Surrogate-model predictions

Within ML-estimated r2SCAN, Se substituting N and migrating via a N vacancy in charge state 0 in AlN (wurtzite) is found to have a migration energy of 5.05 eV. Migration of interstitial Mo in Sc2O3 (Ia-3) (bixbyite, charge +2) was studied in ML-predicted r2SCAN, where its long-range migration barrier equals 2.01 eV. The Se-on-N substitution in the first coordination shell of the Hf_Si substitutional defect in beta-Si3N4 was studied in ML-estimated HSE06 (remark: shallow levels aren't counted), where its ε(0/-1) − E_V equals 4.29 eV. Au migration by the interstitial mechanism in CdTe (F-43m) (zinc-blende, charge -1) was studied in ML-predicted HSE06, where its migration barrier equals 0.83 eV. Substitutional Sc on the B site paired with a vanadium interstitial defect in cubic boron monoarsenide (F-43m) was studied in ML-predicted HSE, where its association energy (E$_{F}$ at the CBM, positive = bound) equals 0.43 eV. A Sc atom occupying a Ga site next to a V_O vacancy in beta-Ga2O3 (C2/m) was studied in estimated HSE06, where its Fermi-level-dependent binding energy at the conduction band's bottom equals -0.17 eV. The first-neighbour pair formed by the Te-on-C substitution and a single Cl atom replacing Si in 3C-SiC was studied in ML-estimated HSE06, where its fixed-charge binding energy (q = +1) equals 2.41 eV. Interstitial Cu with an extra Cu atom between lattice sites as its nearest neighbour in alpha-quartz SiO2 was studied in ML-estimated HSE06, where its fixed-charge binding energy for Cu_i(+1) + Cu_i(+1) → Cu_i–Cu_i(+2) equals -0.91 eV.